Estimated by a model fitted to DFT

{"compound": "cubic Y2O3", "space_group": "Ia-3", "system": "Na dopant on an Y site paired with a native Y interstitial (Na(Y)–Y(i))", "method": "ML-estimated HSE06 hybrid DFT", "remark": "shallow levels aren't counted", "charge-state transition level (1+/2+) under the CBM [eV]": 5.54}
{"compound": "cubic In2O3", "system": "B dopant on an In site paired with a Sn dopant on an In site (B(In)–Sn(In))", "method": "surrogate HSE06 hybrid DFT", "binding energy of the complex for E_F = E_v + E_g/2 (energy released on pairing) [eV]": 0.07}
{"compound": "α-quartz SiO2", "space_group": "P3221", "system": "N on O's site next to interstitial O", "method": "estimated HSE06 hybrid DFT", "remark": "shallow levels aren't counted", "charge-state transition level (1+/2+) referenced to the VBM [eV]": 0.43}
{"compound": "corundum (Al2O3)", "system": "Ge dopant on an Al site paired with a Sr dopant on an Al site (Ge(Al)–Sr(Al))", "method": "estimated HSE06 hybrid DFT", "binding energy of the complex for neutral pair from neutral constituents (energy released on pairing) [eV]": 5.52}
{"compound": "diamond-cubic Ge", "system": "substitutional Be dopant paired with a substitutional Bi dopant (Be(Ge)–Bi(Ge))", "method": "surrogate HSE06 hybrid DFT", "binding energy of the complex for E_F = E_v + E_g/2 (energy released on pairing) [eV]": 0.83}
{"compound": "zinc-blende Si0.5Ge0.5", "system": "Se dopant on a Ge site paired with the Cu interstitial (Se(Ge)–Cu(i)), long-range-ordered alloy", "method": "surrogate HSE06 hybrid DFT", "binding energy of the complex for E_F = E_v + E_g/2 (energy released on pairing) [eV]": 0.48}
{"compound": "molybdenite (MoS2)", "space_group": "P63/mmc", "system": "C dopant on a S site paired with a Mn dopant on a Mo site (C(S)–Mn(Mo))", "method": "ML-predicted HSE06 hybrid DFT", "remark": "shallow levels aren't counted", "charge-state transition level (1-/0) under the CBM [eV]": 0.75}
{"compound": "ZrSiO4", "space_group": "I41/amd", "system": "Ga on Si's site next to Zn on Si's site", "method": "surrogate HSE06 hybrid DFT", "remark": "shallow levels aren't counted", "charge-state transition level (1-/0) referenced to the VBM [eV]": 0.98}
{"compound": "GaSb", "space_group": "F-43m", "system": "Ga-vacancy-assisted migration of Ga-site P, zinc-blende, -1 charge state", "method": "estimated r2SCAN meta-GGA", "migration barrier [eV]": 1.94}
{"compound": "ZnO", "space_group": "P63mc", "system": "O-vacancy-assisted migration of O-site N, wurtzite, -1 charge state", "method": "ML-r2SCAN meta-GGA", "migration barrier [eV]": 2.68}
{"compound": "2H-AlN", "system": "C dopant on an Al site paired with a Re dopant on an Al site (C(Al)–Re(Al))", "method": "ML-predicted HSE06 hybrid DFT", "binding energy of the complex for neutral pair from neutral constituents (energy released on pairing) [eV]": 1.44}
{"compound": "C", "space_group": "Fd-3m", "system": "C-vacancy-assisted migration of C-site Mn, diamond-cubic, -1 charge state", "method": "estimated r2SCAN meta-GGA", "migration barrier [eV]": 7.77}
{"compound": "4H-SiC", "space_group": "P63mc", "system": "Be dopant on a Si site paired with a vanadium dopant on a Si site", "method": "ML-estimated HSE06 hybrid DFT", "binding energy of the complex for (Be(Si)–vanadium(Si))[3-] from Be(Si)[2-] + vanadium(Si)[1-] (energy released on pairing) [eV]": -0.84}
{"compound": "AlAs", "space_group": "F-43m", "system": "vanadium hopping between interstitial positions, zinc-blende, +2 charge state", "method": "surrogate HSE06 hybrid DFT", "migration barrier [eV]": 1.69}
{"compound": "HfZrO4", "space_group": "Pc", "system": "Re migration by the interstitial mechanism, ordered ferroelectric, charge +2", "method": "ML-predicted r2SCAN meta-GGA", "migration barrier [eV]": 2.53}
{"compound": "beta-Si3N4", "system": "Ge dopant on a Si site paired with the Na interstitial (Ge(Si)–Na(i))", "method": "ML-estimated HSE06 hybrid DFT", "binding energy of the complex for neutral pair from neutral constituents (energy released on pairing) [eV]": 0.78}
{"compound": "wurtzite GaN", "space_group": "P63mc", "system": "Ag on Ga's site next to Mn on Ga's site", "method": "surrogate HSE06 hybrid DFT", "binding energy of the complex for (Ag(Ga)–Mn(Ga))[2+] from Ag(Ga)[0] + Mn(Ga)[2+] (energy released on pairing) [eV]": 0.51}
{"compound": "monoclinic ZrO2", "system": "Ag dopant on a Zr site paired with the F interstitial (Ag(Zr)–F(i))", "method": "ML-predicted HSE06 hybrid DFT", "remark": "shallow levels aren't counted", "charge-state transition level (0/1+) referenced to the VBM [eV]": 0.31}
{"compound": "zinc-blende InP", "space_group": "F-43m", "system": "C on In's site next to interstitial F", "method": "surrogate HSE06 hybrid DFT", "binding energy of the complex for n-type limit, E_F = E_c (energy released on pairing) [eV]": 0.74}
{"compound": "monoclinic HfO2", "space_group": "P21/c", "system": "Cd dopant on a Hf site paired with a F dopant on an O site (Cd(Hf)–F(O))", "method": "estimated HSE06 hybrid DFT", "remark": "shallow levels aren't counted", "charge-state transition level (0/1+) referenced to the VBM [eV]": 0.82}
{"compound": "beta-Ga2O3", "space_group": "C2/m", "system": "C on Ga's site next to S on O's site", "method": "ML-predicted HSE06 hybrid DFT", "remark": "shallow levels aren't counted", "charge-state transition level (3+/5+) under the CBM [eV]": 3.04}
{"compound": "rutile GeO2", "system": "Lu dopant on a Ge site paired with a W dopant on a Ge site (Lu(Ge)–W(Ge))", "method": "ML-predicted HSE06 hybrid DFT", "remark": "shallow levels aren't counted", "charge-state transition level (0/1+) referenced to the VBM [eV]": 3.09}
{"compound": "TiO2", "space_group": "P42/mnm", "system": "F hopping between interstitial positions, rutile, -1 charge state", "method": "ML-predicted HSE06 hybrid DFT", "migration barrier [eV]": 0.53}
{"compound": "Cu", "space_group": "Fm-3m", "system": "Cu-vacancy-assisted migration of Cu-site vanadium, fcc", "method": "estimated r2SCAN meta-GGA", "migration barrier [eV]": 0.78}
{"compound": "Si2N2O", "space_group": "Cmc21", "system": "C on N's site next to Zr on Si's site", "method": "ML-HSE06 hybrid DFT", "remark": "shallow levels aren't counted", "charge-state transition level (1+/2+) referenced to the VBM [eV]": 0.07}
{"compound": "Al", "space_group": "Fm-3m", "system": "Al-vacancy-assisted migration of Al-site S, fcc", "method": "estimated r2SCAN meta-GGA", "migration barrier [eV]": 1.12}
{"compound": "diamond cubic Si", "space_group": "Fd-3m", "system": "substitutional Ag dopant paired with a substitutional Ge dopant (Ag(Si)–Ge(Si))", "method": "estimated HSE06 hybrid DFT", "binding energy of the complex for E_F = E_v + E_g/2 (energy released on pairing) [eV]": 0.11}
{"compound": "tetragonal SrTiO3", "system": "B dopant on a Ti site paired with a Be dopant on a Sr site (B(Ti)–Be(Sr))", "method": "surrogate HSE06 hybrid DFT", "binding energy of the complex for (B(Ti)–Be(Sr))[0] from B(Ti)[0] + Be(Sr)[0] (energy released on pairing) [eV]": 0.17}
{"compound": "Cu2O", "space_group": "Pn-3m", "system": "vacancy of Cu next to interstitial F", "method": "estimated HSE06 hybrid DFT", "binding energy of the complex for (V(Cu)–F(i))[1+] from V(Cu)[0] + F(i)[1+] (energy released on pairing) [eV]": 1.74}
{"compound": "zinc-blende GaP", "space_group": "F-43m", "system": "Cl dopant on a P site paired with an O dopant on a P site (Cl(P)–O(P))", "method": "ML-HSE06 hybrid DFT", "binding energy of the complex for (Cl(P)–O(P))[0] from Cl(P)[1+] + O(P)[1-] (energy released on pairing) [eV]": 1.05}
{"compound": "rhombohedral LaAlO3", "space_group": "R-3c", "system": "P on La's site next to S on O's site", "method": "surrogate HSE06 hybrid DFT", "remark": "shallow levels aren't counted", "charge-state transition level (0/2+) referenced to the VBM [eV]": 3.21}
{"compound": "InGaZnO4", "space_group": "P2/m", "system": "Be on In's site next to Cd on Zn's site, an ordered alloy", "method": "ML-predicted HSE06 hybrid DFT", "remark": "shallow levels aren't counted", "charge-state transition level (1+/2+) referenced to the VBM [eV]": 0.09}